Approximate values: calculated results with some random noise added.

Within approximate HSE, the transition level above valence band (+2/+1) for the vacancy–Ge complex (V_{Al}–Ge_{Al}) in corundum (Al2O3) (remark: Ge_Al–v_Al(+2) can rearrange into a lower defect; the host may rearrange around Ge_Al–v_Al(+2); Ge_Al–v_Al can rearrange into a lower defect) comes to 0.14 eV.
In the approximate HSE description of Cl on C's site next to Si on C's site in 4H-SiC (P63mc), the binding energy (positive if they attract) (between neutral defects) is about -0.4 eV.
Estimated binding energy (positive if they attract) (Fermi level at the valence band's top) for S on Ge's site next to Si on Ge's site in diamond-cubic Ge (Fd-3m) (approximate HSE): 0.0 eV.
For reference, the approximate r²SCAN migration barrier (along [0 1 0]) for migration of the Hf interstitial in θ-Al2O3 (doubly positive) (remark: r2SCAN's barrier changed by +0.30 eV from the smaller supercell to the larger, so it may not be converged in the cell's size) is about 2.65 eV.
The entry for the Zr–S complex (Zr_{Al}–S_{N}) in 2H-AlN records the approximate HSE binding energy (positive if they attract) (between neutral defects) as about 1.2 eV.
[approximate HSE] The transition level below conduction band (+1/0) for S on Ge's site next to Sn on Ge's site in diamond-cubic Ge (Fd-3m) is 0.09 eV.
The approximate HSE functional places the segregation energy (from the interior of GaSb) for the InAs/GaSb(001) heterojunction with an interfacial H interstitial (1.33×10¹⁴/cm²) at 0.0 eV.
For the binding energy (positive if they attract) (C_N(-1) + Li_Ga(-1) → C_N–Li_Ga(-2)) for the Li–C complex (Li_{Ga}–C_{N}) in wurtzite GaN (remark: C_N–Li_Ga can rearrange into a lower defect), the approximate HSE value is about 0.32 eV.
